ML-r2SCAN meta-GGA predicts that HfTiMo14 (P21/c, No. 14) has a plasma frequency of 6.00 eV.

ML-r2SCAN meta-GGA predicts that NbFeRuZn (P63/mmc) has a plasma frequency of 2.50 eV.

ML-r2SCAN+rVV10 gives Ba3Be2Zn4Sn3Sb3 (P4/nmm, No. 129) a plasma frequency of 4.01 eV.

ML-r2SCAN meta-GGA gives Ca5Pd2 (C2/c) a plasma frequency of 2.73 eV.

ML-r2SCAN meta-GGA predicts that Tm2Ru3Ge5 (Ibam, No. 72) has a plasma frequency of 1.37 eV.

ML-r2SCAN meta-GGA predicts that Mg2NiSi2 (P4/mbm, No. 127) has a plasma frequency of 4.39 eV.

ML-r2SCAN meta-GGA predicts that Ni5Pt3 (P4/mmm, No. 123) has a plasma frequency of 6.48 eV.

ML-r2SCAN meta-GGA predicts that Y2Cr4Ga3C3 (C2/c, No. 15) has a plasma frequency of 1.38 eV.

ML-r2SCAN meta-GGA predicts that Zr14Ti3Al12V3B42 (R-3m, No. 166) has a plasma frequency of 2.82 eV.

ML-r2SCAN meta-GGA gives BaNiIn (P-6m2, No. 187) a plasma frequency of 3.95 eV.

ML-r2SCAN meta-GGA predicts that Cu7Zn3 (C2/m, No. 12) has a plasma frequency of 8.86 eV.

ML-r2SCAN meta-GGA gives Zr3CoIn2 (P4/mmm, No. 123) a plasma frequency of 3.04 eV.